Crystal  Functional  Remark  Unrelaxed work of separation [J/m²]
interface between TiCr and amorphous SiO2  ML-r2SCAN  a learned potential made the glass  2.88